Task: estimate the ML-r²SCAN+rVV10 with HSE06 band edges result for Fm3̄m CoSi₂(111) deposited on P2₁/c Ca₃WO₆(001) (remark: this method failed a lab check).
Answer: n-SBH 0.67 eV

Q: What does ML-r²SCAN+rVV10 with HSE06 band edges give for P6/mmm FeSn(0001) deposited on P6₃/mmc MoTe₂(0001) (remark: this method failed a lab check)?
A: The n-SBH is 0.42 eV.

Q: What does ML-r²SCAN+rVV10 with HSE06 band edges give for Fddd TiSi2(111) on R-3c RhF3(0001), fit 3 (remark: this method failed a lab check)?
A: The n-SBH is 1.01 eV.

Q: What does ML-r²SCAN+rVV10 with HSE06 band edges give for Cmcm ScGe₂(021) deposited on Fm3̄m Mg₂Si(110) (remark: this method failed a lab check)?
A: The n-SBH is 0.03 eV.

Task: estimate the ML-r²SCAN+rVV10 with HSE06 band edges result for P63/mmc TaS2(0001) on Cc Cu2SiS3(010) (remark: this method failed a lab check).
Answer: n-SBH 1.80 eV

Q: What does ML-r²SCAN+rVV10 with HSE06 band edges give for Pm3̄n Nb₃Au(111) deposited on P3̄m1 MgBr₂(0001) (remark: this method failed a lab check)?
A: The n-SBH is 0.65 eV.

Task: estimate the ML-r²SCAN+rVV10 with HSE06 band edges result for Fd3̄m ScNi₂(100) deposited on P2₁/c Ag₂SiS₃(001) (remark: this method failed a lab check).
Answer: n-SBH 0.68 eV

Task: estimate the ML-r²SCAN+rVV10 with HSE06 band edges result for Pm-3m NiAl(110) on R-3m CdCN2(11-20) (remark: this method failed a lab check).
Answer: n-SBH 1.78 eV

Q: What does ML-r²SCAN+rVV10 with HSE06 band edges give for Pm3̄m NdZn(110) deposited on P3̄m1 MgO₂H₂(0001) (remark: this method failed a lab check; 4f levels left out)?
A: The n-SBH is 1.54 eV.

Q: What does ML-r²SCAN+rVV10 with HSE06 band edges give for Fm3̄m Pt(110) deposited on F4̄3m AlSb(110), fit 2 (remark: this method failed a lab check)?
A: The n-SBH is 1.01 eV.

Task: estimate the ML-r²SCAN+rVV10 with HSE06 band edges result for Im3̄m Fe(100) deposited on R3c BiAlO₃(112̄0) (remark: this method failed a lab check).
Answer: n-SBH 0.96 eV

Task: estimate the ML-r²SCAN+rVV10 with HSE06 band edges result for P6/mmm NdGa₂(0001) deposited on C2/c SrAl₄O₇(100) (remark: this method failed a lab check; 4f levels left out).
Answer: n-SBH 0.52 eV